Properties predicted by machine learning for materials that may not exist (not simulated directly).

ML-r2SCAN+rVV10 predicts that CsKH₈C₈N₆O₁₀ [P1̄] has a conduction-band effective mass of 11.8 mₑ.
an ML model of a learned potential predicts that a-Si₀.₃₄Te₀.₆₆ has a density (d) of 4.22 g/cm³.
ML-r2SCAN meta-GGA gives Cs₂Ni(CN)₄ [I4/mcm] a predicted band gap Eg of 1.85 eV.
an ML model of the study of adsorption in HSE06+D4 (starting from r2SCAN's structures) gives the (130) surface of La3In3Al2 [Cmcm] an E_ads(S) from HSE06+D4 of -3.04 eV.